# ML estimates for materials that may not exist (not simulated directly)

## Al8C9Ga2Li3Sc in P2, (001) slab
ML-r2SCAN results
ionisation energy: 2.92 eV

## amorphous S69Sb6Se8Si17
ML-r2SCAN+rVV10 results
remark: a learned potential made the glass
density ρ: 2.42 g/cm3